Sr5MnCd2Ga8O20 in C2 by ML-DFT-r2SCAN -> electronic contribution to the polarizability 50.0 Å³ per formula unit
Mg3BeS4 in P-43m by ML-r²SCAN and r²SCAN+rVV10 -> electronic contribution to the polarizability 19.1 Å³ per formula unit
Ba2Mg3O5 in Cmcm by ML-DFT-r2SCAN -> electronic contribution to the polarizability 15.5 Å³ per formula unit
ZnAlPTe in R3m by ML-DFT-r2SCAN -> electronic contribution to the polarizability 16.1 Å³ per formula unit
CaSbAsO6 in P-31c by ML-DFT-HSE06 -> electronic contribution to the polarizability 11.2 Å³ per formula unit
Fe2Y3O8 in C2/m by ML-DFT-HSE06 -> electronic contribution to the polarizability 23.3 Å³ per formula unit
In2TeO6 in P6_3/mcm by ML-DFT-r2SCAN -> electronic contribution to the polarizability 13.8 Å³ per formula unit
LiCo2F6 in C2 by ML-DFT-HSE06 -> electronic contribution to the polarizability 8.7 Å³ per formula unit
Li2GeSe2Te in Cmc2_1 by ML-r²SCAN and r²SCAN+rVV10 -> electronic contribution to the polarizability 22.7 Å³ per formula unit
ZnSe2O7 in P-1 by ML-DFT-r2SCAN -> electronic contribution to the polarizability 13.2 Å³ per formula unit
Ba2PbTe3 in Immm by ML-DFT-HSE06 -> electronic contribution to the polarizability 39.0 Å³ per formula unit
NiWO(PO4)2 in Pnma by ML-r²SCAN+U and HSE06 -> electronic contribution to the polarizability 17.8 Å³ per formula unit
Mg2CrVO6 in P2_1/m by ML-DFT-HSE06 -> electronic contribution to the polarizability 13.5 Å³ per formula unit
CsAs(CrO4)2 in P-3 by ML-r²SCAN+U and HSE06 -> electronic contribution to the polarizability 21.1 Å³ per formula unit
UOCl4 in R3m by ML-DFT-r2SCAN -> electronic contribution to the polarizability 17.6 Å³ per formula unit
C10H15N3OS in P-1 by ML-DFT-r2SCAN -> electronic contribution to the polarizability 24.1 Å³ per formula unit
Cs2GeP2 in Ibam by ML-r²SCAN and r²SCAN+rVV10 -> electronic contribution to the polarizability 23.7 Å³ per formula unit
YOCl in Pbca by ML-DFT-HSE06 -> electronic contribution to the polarizability 5.70 Å³ per formula unit
BaCaV2F14 in P2_1/c by ML-DFT-HSE06 -> electronic contribution to the polarizability 18.5 Å³ per formula unit
RaGd2PdO5 in P4/mbm by ML-DFT-HSE06 -> electronic contribution to the polarizability 17.3 Å³ per formula unit
Rb4CaCl4F2 in P2_1/c by ML-DFT-r2SCAN -> electronic contribution to the polarizability 23.1 Å³ per formula unit
CaCrB3O7 in Cmme by ML-r²SCAN+U and HSE06 -> electronic contribution to the polarizability 11.1 Å³ per formula unit
Y2(MoO4)3 in R-3c by ML-DFT-HSE06 -> electronic contribution to the polarizability 29.8 Å³ per formula unit
Ba2GdGaS5 in Cmc21 by ML-DFT-r2SCAN -> electronic contribution to the polarizability 33.2 Å³ per formula unit